Neural-network predictions (not simulated directly):

tetragonal InZn2KTe4 (001) (I-42m), from the bulk band edges | ML-HSE06 hybrid DFT | ionization energy: 4.43 eV
monoclinic TaCa2N3 (110) (C2/c), from the bulk band edges | ML-HSE06 hybrid DFT | ionization energy: 3.13 eV
triclinic CuO2C2N2 (101) (P-1), from the bulk band edges | ML-HSE06 hybrid DFT | ionization energy: 7.98 eV
tetragonal Al8F25 (101) (P-42m), from the bulk band edges | ML-HSE06 hybrid DFT | ionization energy: 11.90 eV
orthorhombic Bi3NiHfSr3O12 (101) (Pbca), from the bulk band edges | ML-r2SCAN+U | ionization energy: 4.68 eV
trigonal GaYTeO6 (10-11) (P-31c), from the bulk band edges | ML-HSE06 hybrid DFT | ionization energy: 8.43 eV
triclinic Fe3Ca2S8 (-111) (P-1), from the bulk band edges | ML-HSE06 hybrid DFT | ionization energy: 5.97 eV
cubic RhWSb (100) (F-43m), from the bulk band edges | ML-HSE06 hybrid DFT | ionization energy: 4.62 eV
cubic ordered LaP0.75As0.25 (210) (P-43m), from the bulk band edges | ML-HSE06 hybrid DFT | ionization energy: 3.64 eV
tetragonal MgBa2Si2O7 (001) (P-421m), from the bulk band edges | ML-HSE06 hybrid DFT | ionization energy: 3.80 eV
monoclinic MgTlSbS3 (111) (P21/m), from the bulk band edges | ML-r2SCAN meta-GGA | ionization energy: 4.80 eV
trigonal Bi2MgC2 (0001) (P-3m1), from the bulk band edges | ML-r2SCAN meta-GGA | ionization energy: 3.88 eV
monoclinic Sn3Ca2Te2S12 (10-2) (P21/c), from the bulk band edges | ML-r2SCAN+rVV10 | ionization energy: 5.85 eV
BaSb6O4(PO4)4 (P-1), (001) surface, from the bulk band edges | ML-r2SCAN meta-GGA | ionization energy: 6.19 eV
KGdFeO3 (Cmcm), (130) surface, from the bulk band edges | ML-HSE06 hybrid DFT | ionization energy: 3.68 eV
Ba2PrSbO6 (Fm-3m), (111) surface, from the bulk band edges | ML-HSE06 hybrid DFT (remark: 4f levels left out) | ionization energy: 3.63 eV
monoclinic Zn5O6 (131) (C2/m), from the bulk band edges | ML-HSE06 hybrid DFT | ionization energy: 6.42 eV
MnCO2 (R-3m), (02-21) surface, from the bulk band edges | ML-r2SCAN meta-GGA | ionization energy: 5.12 eV
Bi2Te3 (P21/m), (21-1) surface, from the bulk band edges | ML-HSE06 hybrid DFT | ionization energy: 5.31 eV
RbMg16Cu5S20 (R-3), (10-14) surface, from the bulk band edges | ML-r2SCAN meta-GGA | ionization energy: 4.52 eV
orthorhombic GdTeO3Br (010) (Pnma), from the bulk band edges | ML-HSE06 hybrid DFT | ionization energy: 7.78 eV
PrNiSb (F-43m), (110) surface, from the bulk band edges | ML-HSE06 hybrid DFT (remark: 4f levels left out) | ionization energy: 3.56 eV
monoclinic V2LuRbO7 (100) (P2/c), from the bulk band edges | ML-HSE06 hybrid DFT | ionization energy: 6.60 eV
barite-type BeBaF4 (100), from the bulk band edges | ML-HSE06 hybrid DFT | ionization energy: 8.95 eV
monoclinic Nb4Sr3O12F2 (010) (C2/c), from the bulk band edges | ML-HSE06 hybrid DFT | ionization energy: 7.67 eV
CsLiSO4 (Pnma), (001) surface, from the bulk band edges | ML-HSE06 hybrid DFT | ionization energy: 7.04 eV
CaCd2SnO4 (I4/m), (312) surface, from the bulk band edges | ML-r2SCAN+rVV10 | ionization energy: 4.00 eV
rhombohedral TiMnF6 (10-14) (R-3), from the bulk band edges | ML-r2SCAN+U | ionization energy: 7.88 eV
triclinic NbPaU2K2O12 (010) (P1), from the bulk band edges | ML-HSE06 hybrid DFT | ionization energy: 6.71 eV
trigonal Zn3K2Cs4F12 (0001) (P-3m1), from the bulk band edges | ML-HSE06 hybrid DFT | ionization energy: 6.91 eV
C21H16O (P-1), (201) surface, from the bulk band edges | ML-r2SCAN meta-GGA | ionization energy: 5.30 eV
orthorhombic CoFeO5Re (010) (Pnma), from the bulk band edges | ML-r2SCAN+U | ionization energy: 5.61 eV